| Formula | Functional | Remark | n-type barrier height [eV] |
|---|---|---|---|
| interface between VP and Si (001), with Ga segregation | ML-r²SCAN with HSE06 band edges | this method failed a lab check | 0.61 |